{"compound": "Mn8Cr", "space_group": "I4/mmm", "method": "ML-r2SCAN", "unscreened plasma frequency [eV]": 3.8}